Machine-learning estimates, not calculations

Compound  Functional  Remark  Result
Cmcm Hf3AlN(001) on I4/mcm Ir3Si(110)  ML-estimated r2SCAN+rVV10  -  ideal work of separation (W_sep) 6.12 J m-2
I4/mmm CaO2(001) on P63/mmc WS2(0001)  ML-estimated r2SCAN+rVV10  -  ideal work of separation (W_sep) 0.36 J m-2
Pnma PtSi(100) on Pn-3m Cu2O(111)  ML-estimated r2SCAN+rVV10  this method failed a lab check: work of separation  ideal work of separation (W_sep) 2.15 J m-2
Zr(0001)/Bi2O3(010) (bismite structure) interface  ML-estimated r2SCAN+rVV10  this method failed a lab check: a work of adhesion's change between two substrates  separation work 3.55 J m-2
F-43m CdS(100) on Fm-3m NiO(100)  ML-estimated r2SCAN+rVV10  -  ideal work of separation (W_sep) 0.98 J m-2
Fm-3m InTe(100) on Pnma PtSi(011)  ML-estimated r2SCAN+rVV10  -  ideal work of separation (W_sep) 1.08 J m-2
Pm-3m VRh3(100) on P63/mmc Ta2AlC(0001)  ML-estimated r2SCAN+rVV10  -  ideal work of separation (W_sep) 6.23 J m-2
Im-3m Nb(111) on P42/mnm Ti2N(110)  ML-estimated r2SCAN+rVV10  -  ideal work of separation (W_sep) 3.98 J m-2
RuAl(110)/BeAl2O4(101) (olivine structure) interface  ML-estimated r2SCAN+rVV10  this method failed a lab check: a work of adhesion's change between two substrates  separation work 1.55 J m-2
P63/mmc AuSn(10-11) on Im-3m K(111)  ML-estimated r2SCAN+rVV10  -  ideal work of separation (W_sep) 1.22 J m-2
I4/mmm NbGa3(001) on Pnnm Zr2Se(100)  ML-estimated r2SCAN+rVV10  -  ideal work of separation (W_sep) 2.25 J m-2
Cmcm YGe3(010) on Pm-3n Mo3Ge(100)  ML-estimated r2SCAN+rVV10  -  ideal work of separation (W_sep) 3.55 J m-2